| formula | space group | case | theory | result |
|---|---|---|---|---|
| Ca3Sc4Mn6Se10S5 | P21 | at 300 K | ML-r2SCAN meta-GGA | isotopically pure lattice thermal conductivity 1.17 W/(m K) |
| C$_{6}$O$_{3}$N$_{6}$ | P6$_{3}$/m | - | ML-r2SCAN meta-GGA | mean lattice thermal conductivity with one isotope of each element at 300 K by the Boltzmann equation in r2SCAN 5.6 W/(m K) |